compound & symmetry & theory & R at λ = 650 nm [%] \\
\hline
tetragonal RhCr2Ru3 & P4/mmm & ML-r2SCAN & 70.5 \\
tetragonal Ni3AuY2Si4 & P-4m2 & ML-r2SCAN & 46.1 \\
Sc2ZrNi5B2 & P4/mbm & ML-r2SCAN & 46.2 \\
hexagonal PbZrMg14 & P-6m2 & ML-r2SCAN & 76.2 \\
rhombohedral InPd3Ca2 & R-3m & ML-r2SCAN & 66.9 \\
trigonal Ag2Ba2Sb3 & P3m1 & ML-r2SCAN & 38.9 \\
monoclinic Ga4GeMoPt14 & P2_1/m & ML-r2SCAN & 60.8 \\
tetragonal MgCa2GeN & P4/mmm & ML-r2SCAN & 26.0 \\